Machine-learning estimates for possibly hypothetical materials

Zn5SnS6 in C2/m, (001) surface / ML-r2SCAN+rVV10 / ionisation energy: 5.31 eV
strontium molybdenum oxide SrMo2O7 in Ama2, (111) slab / ML-r2SCAN meta-GGA / ionisation energy: 7.74 eV
lanthanum oxide La2O3 in Pbcn, (100) slab / ML-r2SCAN meta-GGA / ionisation energy: 4.30 eV
calcium rhodium oxide Ca3RhO6 in R-3, (0001) slab / ML-r2SCAN meta-GGA / ionisation energy: 4.61 eV
Cu2SiO4 in Fd-3m, (100) slab / ML-r2SCAN meta-GGA / ionisation energy: 6.47 eV
TiZrBa2Si2O10 in P-1, (10-4) slab / ML-r2SCAN meta-GGA / ionisation energy: 6.08 eV
K2SbO6As in Pnma, (001) slab / ML-r2SCAN meta-GGA / ionisation energy: 5.82 eV
cadmium tin antimonide CdSnSb2 in Pna2_1, (110) slab / ML-r2SCAN meta-GGA / ionisation energy: 4.69 eV
CuYTeS in P3m1, (11-21) slab / ML-r2SCAN+rVV10 / ionisation energy: 4.81 eV
zinc aluminum oxide Zn4Al2O7 in P6_3/mmc, (10-10) slab / ML-r2SCAN+rVV10 / ionisation energy: 5.86 eV
indium aluminum oxide InAlO3 in P6_3/mmc, (10-10) slab / ML-r2SCAN meta-GGA / ionisation energy: 5.75 eV
gadolinium aluminum iron oxide Gd8AlFe7O24 in Cmmm, (100) slab / ML-r2SCAN+U / ionisation energy: 5.40 eV
Na5WO4N in Cmc21, (110) surface / ML-r2SCAN+rVV10 / ionisation energy: 4.05 eV
sodium thallium selenide NaTlSe in Pnma, (001) slab / ML-r2SCAN+rVV10 / ionisation energy: 4.01 eV
Y2MoO6 in P2/c, (013) surface / ML-r2SCAN+rVV10 / ionisation energy: 6.61 eV
CaB2N16 in C2/m, (20-1) slab / ML-r2SCAN meta-GGA / ionisation energy: 6.89 eV